ML estimates for materials that may not exist (not first-principles results)

With ML-r²SCAN+rVV10, we obtain for a LaYO3 (100) [Pnma]/SnSe (100) [Pnma] junction (remark: this method failed a lab check) a work of separation of 0.69 J/m².
With ML-r²SCAN+rVV10, we obtain for a Ta2Si (112) [I4/mcm]/Ni3C (11-23) [R-3c] junction, lattice match 4 (remark: this method failed a lab check) a work of separation of 4.89 J/m².
Calculations on a Rh (100) [Fm-3m]/MoTe2 (001) [P2_1/m] junction, lattice match 2 with ML-r²SCAN+rVV10 (remark: this method failed a lab check) yield a work of separation of 1.97 J/m².
With ML-r²SCAN+rVV10, we obtain for a Mg4Nb2O9 (0001) [P-3c1]/ZnAl2O4 (111) [Fd-3m] junction (remark: this method failed a lab check) a work of separation of 3.51 J/m².